Estimates only: a machine-learned model predicted what each named method would give, and no value below is a calculation or measurement. Some random noise has been added.

System: CuAu(101)/rhombohedral oxyfluoride-structured YOF(0001) with 1/2 ML of C between film and substrate (remark: not checked against measurements); functional: ML-estimated r2SCAN; work of separation: about 0.11 J/m2.
If ML-estimated r2SCAN+rVV10 is used for the Pd(111)/wurtzite-structured ZnO(10-10) stack with an amount of B equivalent to 0.27 ML between the layers (remark: this method failed a lab check: a work of adhesion's change between two substrates), the resulting relaxed separation work (lower of the values for leaving the impurity on the film or on the substrate) is 2.6 J/m2.
The ML-estimated HSE06 value of the pair binding energy (positive if bound) for neutral pair from neutral constituents for a ruthenium substitutional on tin complexed with a lanthanum substitutional on tin in cassiterite (SnO2) is 0.8 eV.
The ML-estimated HSE06 prediction for the binding energy (positive if they attract) (between neutral defects) of a Sb atom occupying an O lattice site next to a Cr atom occupying a Si lattice site in alpha-quartz silicon dioxide is about 2.03 eV.
This section concerns a substitutional Zn atom located at the SiGe(001)/NbIr (relaxed from COD 2310164) boundary (remark: an idealized interface), whose interface segregation energy (referenced to the dopant inside the semiconductor, negative if the best interface site attracts it) in ML-estimated r2SCAN is about -1.03 eV.
The table lists the ML-estimated r2SCAN segregation energy (energy change on moving the dopant from inside the semiconductor to its most stable interface site) for a single Bi atom replacing Si in the interfacial region of amorphous Zr0.6Tm0.4O1.54N0.17/Si(001) (remark: an idealized interface; a learned potential made the glass) as about -0.9 eV.
For the separation energy per unit area (after relaxation, impurity kept on the side that minimizes the energy) of ZrO2(111) (baddeleyite type) covered first with N impurities at 1.1e15 cm⁻² and then with Na(110) (remark: not checked against measurements), ML-estimated r2SCAN yields 0.4 J/m2.
This section concerns a complex of one vacancy and two Te on adjoining lattice sites in diamond-cubic germanium (Fd-3m) after capturing an interstitial Na atom, whose incremental binding energy (separate cluster and interstitial minus the combined complex, all neutral) in ML-estimated HSE06 is about 0.8 eV.
For the work of separation (relaxed, with the impurity staying on whichever surface gives the lower energy) for the interface between Ag(001) and C40-structured NbSi2(11-21) containing F at a dose of 6.0e14 cm^-2 (remark: not checked against measurements), the ML-estimated r2SCAN value is 0.6 J/m2.
For the work of separation (relaxed separated slabs minus the joined interface, per unit area, with the impurity on its preferred side) of the Re(0001)/Si3N4(0001) (β-silicon nitride type) interface after the addition of 2.0 Cl atoms per square nanometre (remark: this method failed its lab check), ML-estimated r2SCAN+rVV10 yields 2.3 J/m2.
Within ML-estimated r2SCAN, the segregation energy (minimum dopant energy over interface sites minus its energy within the semiconductor) for an interstitial B atom where Ir meets SiGe(110) (remark: an idealized interface) comes to -2.63 eV.
